Learned estimates of DFT results for materials that may not exist (not simulated directly).

Calculations on melt-quenched amorphous Se47Ge41Si12 with ML-r²SCAN+D3 (remark: a learned potential made the glass) yield an estimated band gap excluding tail states of 1.47 eV.